Estimates from a network trained on simulations for materials that may not exist.

With ML-r2SCAN+rVV10, we obtain for Hf(0001) on SrHfO3(001) (orthorhombic perovskite structure) (remark: this method failed a lab check) a work of separation of 2.13 J/m².

Calculations on CuZn(110) on SiO2(001) (α-cristobalite structure) with ML-r2SCAN+rVV10 with HSE06 band edges yield an electron barrier of 3.36 eV.